compound; functional; remark; ΦBn [eV]
Nb2AlC on Si(110), with segregated Ga; ML-r2SCAN with HSE06 band edges; this method failed a lab check; 0.36
Ti2In5 on GaN(000-1); ML-r2SCAN with HSE06 band edges; this method failed a lab check; 0.89
LaH2 on β-Ga2O3(-201); ML-r2SCAN with HSE06 band edges; this method failed a lab check; -0.27
GaAs(001) contacted by ReB2; ML-r2SCAN with HSE06 band edges; this method failed a lab check; 0.63
CoGa3 on Si(111), with segregated Se; ML-r2SCAN with HSE06 band edges; this method failed a lab check; 0.44
BAs(001) contacted by PtAl2; ML-r2SCAN with HSE06 band edges; this method failed a lab check; 1.40
O-terminated diamond(111) contacted by Lu3Si5; ML-r2SCAN with HSE06 band edges; this method failed a lab check; 3.43
AlN(0001) contacted by Ti3Au; ML-r2SCAN with HSE06 band edges; this method failed a lab check; 2.63
4H-SiC(0001) contacted by ZrNi; ML-r2SCAN with HSE06 band edges; this method failed a lab check; 1.12
H-terminated diamond(110) contacted by Ru2P; ML-r2SCAN with HSE06 band edges; this method failed a lab check; 4.91
AlGaN2(0001) contacted by RuSb; ML-r2SCAN with HSE06 band edges; this method failed a lab check; 1.11
β-Ga2O3(001) contacted by PtBi2; ML-r2SCAN with HSE06 band edges; this method failed a lab check; 0.83
CdTe(110) contacted by Zr5Ge3; ML-r2SCAN with HSE06 band edges; this method failed a lab check; -0.05
MgPd on α-Ga2O3(11-20); ML-r2SCAN with HSE06 band edges; this method failed a lab check; 0.49
ZnSe(110) contacted by CuTe; ML-r2SCAN with HSE06 band edges; this method failed a lab check; 1.33
CdS(0001) contacted by ScPd2Ga; ML-r2SCAN with HSE06 band edges; this method failed a lab check; -0.20